H at an interstitial site in Sr2ScAlO5 (P2/m) (Δμ at the growth limit of lowest defect ΔHf) was studied in ML-r²SCAN with HSE06 band edges (remark: further charges may be stable), where its formation energy E_f of the defect with charge -1 for a Fermi level at the top of the valence band equals 5.02 eV. Mn at an interstitial site in BaCN2 (I-4m2) (Δμ at the growth limit of lowest defect ΔHf) was studied in ML-r²SCAN with HSE06 band edges (remark: further charges may be stable), where its formation energy E_f of the defect with charge -1 for a Fermi level at the top of the valence band equals 6.05 eV. Within ML-r²SCAN with HSE06 band edges, H on Se's site in RuMo2Se4 (P-1) (in the growth that favours it most) (remark: further charges may be stable) is found to have a formation energy E_f of the defect with charge -1 for a Fermi level at the top of the valence band of 2.41 eV. Within ML-r²SCAN with HSE06 band edges, interstitial S in Zr2MoS4(PS4)2 (Pbcn) (Δμ at the growth limit of lowest defect ΔHf) (remark: further charges may be stable) is found to have a formation energy E_f of the defect with charge -1 for a Fermi level at the top of the valence band of 3.04 eV. A Zn-on-Sn antisite defect in Ag2ZnSnO4 (P2_1/m) (Δμ at the growth limit of lowest defect ΔHf) was studied in ML-r²SCAN with HSE06 band edges (remark: further charges may be stable), where its formation energy E_f of the defect with charge -1 for a Fermi level at the top of the valence band equals 2.99 eV. Within ML-r²SCAN with HSE06 band edges, a S vacancy in orthorhombic AgGaS2 (Δμ at the growth limit of lowest defect ΔHf) (remark: further charges may be stable) is found to have a formation energy E_f of the defect with charge -1 for a Fermi level at the top of the valence band of 3.64 eV. N incorporated on the O sublattice in LuBiO3 (C2/c) (Δμ at the growth limit of lowest defect ΔHf) was studied in ML-r²SCAN with HSE06 band edges (remark: further charges may be stable), where its formation energy E_f of the defect with charge -1 for a Fermi level at the top of the valence band equals 5.47 eV. Interstitial O in La2Bi2Br2O5 (R-3) (Δμ at the growth limit of lowest defect ΔHf) was studied in ML-r²SCAN with HSE06 band edges (remark: further charges may be stable), where its formation energy E_f of the defect with charge -1 for a Fermi level at the top of the valence band equals 3.15 eV. H at an interstitial site in BaMgTe2O7 (Ama2) (Δμ at the growth limit of lowest defect ΔHf) was studied in ML-r²SCAN with HSE06 band edges (remark: further charges may be stable), where its formation energy E_f of the defect with charge -1 for a Fermi level at the top of the valence band equals 4.07 eV. Interstitial H in BeTe (P63mc) (in the growth that favours it most) was studied in ML-r²SCAN with HSE06 band edges (remark: further charges may be stable), where its formation energy E_f of the defect with charge -1 for a Fermi level at the top of the valence band equals 3.15 eV. Within ML-r²SCAN with HSE06 band edges, a Ba vacancy in vesignieite BaCu3V2O8(OH)2 (C2/m) (Δμ at the growth limit of lowest defect ΔHf) (remark: further charges may be stable) is found to have a formation energy E_f of the defect with charge -1 for a Fermi level at the top of the valence band of 4.47 eV. Within ML-r²SCAN with HSE06 band edges, H at an interstitial site in Ba2Y(CO3)2F3 (Pbcn) (Δμ at the growth limit of lowest defect ΔHf) (remark: further charges may be stable) is found to have a formation energy E_f of the defect with charge -1 for a Fermi level at the top of the valence band of 6.17 eV. Mn on Ge's site in Ca2TiSnGe2O10 (P-1) (in the growth that favours it most) was studied in ML-r²SCAN with HSE06 band edges (remark: further charges may be stable), where its formation energy E_f of the defect with charge -1 for a Fermi level at the top of the valence band equals 4.04 eV. Within ML-r²SCAN with HSE06 band edges, Al incorporated on the Ti sublattice in MgTiO3 (Pnma) (Δμ at the growth limit of lowest defect ΔHf) (remark: further charges may be stable) is found to have a formation energy E_f of the defect with charge -1 for a Fermi level at the top of the valence band of 2.50 eV. Within ML-r²SCAN with HSE06 band edges, interstitial O in Si2OSeS2 (P-4n2) (Δμ at the growth limit of lowest defect ΔHf) (remark: further charges may be stable) is found to have a formation energy E_f of the defect with charge -1 for a Fermi level at the top of the valence band of 4.46 eV. Within ML-r²SCAN with HSE06 band edges, a B vacancy in CoGdO(BO3) (Ccc2) (Δμ at the growth limit of lowest defect ΔHf) (remark: further charges may be stable) is found to have a formation energy E_f of the defect with charge -1 for a Fermi level at the top of the valence band of 5.15 eV. Within ML-r²SCAN with HSE06 band edges, H at an interstitial site in brownmillerite-type Ca2Al2O5 (Δμ at the growth limit of lowest defect ΔHf) (remark: further charges may be stable) is found to have a formation energy E_f of the defect with charge -1 for a Fermi level at the top of the valence band of 4.81 eV. Within ML-r²SCAN+rVV10 with HSE06 band edges, a Se-on-S antisite defect in ordered Si2Sb12Se4.5S18.5 (P-1) (Δμ at the growth limit of lowest defect ΔHf) (remark: further charges may be stable) is found to have a formation energy E_f of the defect with charge -1 for a Fermi level at the top of the valence band of 2.04 eV. Mo incorporated on the Ta sublattice in SrGaTaO5 (C2/c) (Δμ at the growth limit of lowest defect ΔHf) was studied in ML-r²SCAN with HSE06 band edges (remark: further charges may be stable), where its formation energy E_f of the defect with charge -1 for a Fermi level at the top of the valence band equals 4.80 eV. Within ML-r²SCAN with HSE06 band edges, Al incorporated on the Be sublattice in Ag2BeSiSe4 (I-4) (Δμ at the growth limit of lowest defect ΔHf) (remark: further charges may be stable) is found to have a formation energy E_f of the defect with charge -1 for a Fermi level at the top of the valence band of 4.22 eV. Within ML-r²SCAN+rVV10 with HSE06 band edges, H at an interstitial site in Cd3TeS2 (Fdd2) (Δμ at the growth limit of lowest defect ΔHf) (remark: further charges may be stable) is found to have a formation energy E_f of the defect with charge -1 for a Fermi level at the top of the valence band of 3.47 eV. Within ML-r²SCAN+rVV10 with HSE06 band edges, F incorporated on the Se sublattice in Ag3SbSe2S2 (C2) (Δμ at the growth limit of lowest defect ΔHf) (remark: further charges may be stable) is found to have a formation energy E_f of the defect with charge -1 for a Fermi level at the top of the valence band of 1.83 eV. Au incorporated on the O sublattice in In3PO4 (P6_3) (Δμ at the growth limit of lowest defect ΔHf) was studied in ML-r²SCAN with HSE06 band edges (remark: further charges may be stable), where its formation energy E_f of the defect with charge -1 for a Fermi level at the top of the valence band equals 2.27 eV. Al incorporated on the Ti sublattice in ordered Hf0.75Ti0.25O2 (P-1) (Δμ at the growth limit of lowest defect ΔHf) was studied in ML-r²SCAN with HSE06 band edges (remark: further charges may be stable), where its formation energy E_f of the defect with charge -1 for a Fermi level at the top of the valence band equals 3.03 eV. Ge incorporated on the P sublattice in BaP8 (P-1) (Δμ at the growth limit of lowest defect ΔHf) was studied in ML-r²SCAN with HSE06 band edges (remark: further charges may be stable), where its formation energy E_f of the defect with charge -1 for a Fermi level at the top of the valence band equals 1.31 eV. Within ML-r²SCAN+rVV10 with HSE06 band edges, S vacancy in RbSbS3 (P21) (in the growth that favours it most) (remark: further charges may be stable) is found to have a formation energy E_f of the defect with charge -1 for a Fermi level at the top of the valence band of 2.66 eV. Within ML-r²SCAN+rVV10 with HSE06 band edges, H at an interstitial site in Li2CdTiTeSe3 (Cm) (Δμ at the growth limit of lowest defect ΔHf) (remark: further charges may be stable) is found to have a formation energy E_f of the defect with charge -1 for a Fermi level at the top of the valence band of 3.21 eV. V on Bi's site in BeBi(BO3)F2 (P-62c) (in the growth that favours it most) was studied in ML-r²SCAN with HSE06 band edges (remark: further charges may be stable), where its formation energy E_f of the defect with charge -1 for a Fermi level at the top of the valence band equals 5.91 eV. A H vacancy in Sn(OH)Br (Pbam) (Δμ at the growth limit of lowest defect ΔHf) was studied in ML-r²SCAN with HSE06 band edges (remark: further charges may be stable), where its formation energy E_f of the defect with charge -1 for a Fermi level at the top of the valence band equals 2.01 eV. A K-on-Sb antisite defect in KMgSbTe3 (P2_1/m) (Δμ at the growth limit of lowest defect ΔHf) was studied in ML-r²SCAN+rVV10 with HSE06 band edges (remark: further charges may be stable), where its formation energy E_f of the defect with charge -1 for a Fermi level at the top of the valence band equals 1.78 eV. Within ML-r²SCAN with HSE06 band edges, C incorporated on the O sublattice in MgSrO2 (Pmc2_1) (Δμ at the growth limit of lowest defect ΔHf) (remark: further charges may be stable) is found to have a formation energy E_f of the defect with charge -1 for a Fermi level at the top of the valence band of 6.87 eV. Within ML-r²SCAN with HSE06 band edges, N on P's site in Zn2Ge2As3P (C2) (in the growth that favours it most) (remark: further charges may be stable) is found to have a formation energy E_f of the defect with charge -1 for a Fermi level at the top of the valence band of 3.07 eV.